Within ML-r2SCAN+rVV10, C18H12MgN2S2 (P21/c) is found to have an effective mass of a hole (m*h) of 5.8 m0.
InS3 (2L) was studied in ML-r2SCAN+rVV10 (remark: this method failed a lab check), where its interfacial work of separation equals 0.308 J m⁻².